All values below are estimates from a machine-learned model of what the named method would give, not calculations or measurements. Some random noise has been added.

Question: For Fe at an interstitial site placed at the cadmium-on-silicon(110) interface (remark: an idealized interface), what is the best-site segregation energy in ML-r2SCAN meta-GGA? Answer: about -0.5 eV.
The segregation energy obtained with ML-r2SCAN meta-GGA for Li at an interstitial site at the silicon(001) face beneath a layer of Lu5Si3 (remark: an idealized interface) is -0.5 eV.
The ML-r2SCAN meta-GGA data give the interfacial dopant segregation energy for ZrVSi on germanium(110) with S on the Ge sublattice at the interface (remark: an idealized interface) as -3.7 eV.
For the Zr_i defect at the interface that silicon(110) forms with lanthanum tristannide (remark: an idealized interface), the interfacial dopant segregation energy expected from ML-r2SCAN meta-GGA is -2.1 eV.
